Estimated by a model fitted to DFT

Y2O3 in Ia-3, S migration by the interstitial mechanism, bixbyite, charge -2 | ML-predicted r²SCAN | migration barrier: 1.66 eV
silicon carbide in P6_3mc, hexagonal, silicon-vacancy-assisted migration of silicon-site nickel, 4H, doubly negative | surrogate r²SCAN | migration barrier: 3.24 eV
HfO2 in P21/c, Ti migration by the interstitial mechanism, monoclinic, charge +1 | estimated r²SCAN | migration barrier: 2.88 eV
lithium tantalate in R3c, rhombohedral, interstitial bromine (Br_{i}) diffusion, rhombohedral, singly negative | ML-estimated r²SCAN | migration barrier: 1.27 eV
ZnTe in F-43m, In migration by the interstitial mechanism, zinc-blende, charge +1 | ML-HSE06 | migration barrier: 1 eV
zirconium dioxide in P2_1/c, monoclinic, zirconium-vacancy-assisted migration of zirconium-site molybdenum, monoclinic, doubly negative | surrogate r²SCAN | migration barrier: 3.09 eV
hafnium silicate in I4_1/amd, tetragonal, interstitial phosphorus (P_{i}) diffusion, zircon-type, singly positive | ML-r²SCAN | migration barrier: 1.08 eV
zinc oxide in P6_3mc, hexagonal, interstitial germanium (Ge_{i}) diffusion, wurtzite, net charge 0 | ML-estimated HSE06 | migration barrier: 0.88 eV
Si3N4 in P63/m, Sb migration by the interstitial mechanism, β-phase, charge +3 | ML-r²SCAN | migration barrier: 0.36 eV
Al2O3 in R-3c, Ba migration by the vacancy mechanism, corundum, on Al's site, paired with a vacancy of Al, charge -4 | ML-r²SCAN | migration barrier: 2.75 eV
Si in Fd-3m, Ba migration by the vacancy mechanism, diamond-cubic, on Si's site, paired with a vacancy of Si, charge +2 | ML-predicted r²SCAN | migration barrier: 2.4 eV